Estimates, from a fitted model

Columns: ML-estimated band gap [electron volts]; ML-estimated characteristic Debye temperature [K]; ML-estimated highest phonon frequency [meV]
ZnGeAs0.15P1.85 | 1.9 420 49.5
K2.25AlAg0.75P2 (P-1) | 1.7 240 61.4
Cu3.9Mn0.1O3 | 1.4 283 82.6
La2KP3Se4O7 | 3.4 254 124
PtCuS2 | 0.8 255 46.9
Pb0.51Sr0.49S | 1.9 235 27.4
InP0.53As0.47 | 0.9 268 39.1
In0.98Al0.02GaAgS3.5 | 2.5 237 49.1
Ba0.14ZnCu2Ge0.86S4 | 2.3 340 49.0
Al0.92In0.08N | 5.1 844 97.9
HgBaGeS4 | 3.1 200 53.2
Ca2Sb0.9Bi0.1ClO4 | 4.0 371 91.9
Ag2O6SiTm2 | 3.4 332 110
Sn0.95B0.05O2 | 3.9 539 107
Ba0.08Sr1.92MgWO6 | 3.6 451 107
CuInO4 | 1.7 414 98.3
Ti3ZrHf2N2O9 | 2.3 513 101
Zn3Ti2SiN6 | 2.8 565 111
MoNaKO4 | 4.6 321 111
ZnCu2BeSe4 | 1.5 267 61.9
ZnBaSe2 | 2.7 226 28.7
BiCuSeCl2 | 1.2 192 31.6
BeLi(BO2)3 | 7.9 684 195
CoBiOSe | 0.63 207 59.8